Calculated results with some random noise added

approximate DFT-HSE06 gives W on Hf's site next to interstitial H in monoclinic HfO2 [P21/c] an E_bind (isolated defects minus complex) for W_Hf•• + H_i• → (W_Hf-H_i)••• of -0.28 eV.